Rough figures, taken from calculations and perturbed at random

At the approximate HSE06 level, Mg on the Hf sublattice and F substituting for O side by side in polar orthorhombic HfO2 (remark: the host may rearrange around F_O–Mg_Hf(+1)) shows a transition level above valence band (+1/-1) of 0.76 eV.